{"formula": "orthorhombic LaYO3(001) with an orthorhombic MgTi2O5(001) overlayer", "xc": "ML-r2SCAN+rVV10 with HSE06 band edges", "valence offset (film less substrate) [eV]": -0.78}
{"formula": "SrCa2Fe3Co3C6", "sg": "I-4m2", "xc": "ML-r2SCAN, quasi-harmonic to first order", "mean linear thermal expansion at 300 K by r2SCAN [10⁻⁶/K]": 7.5}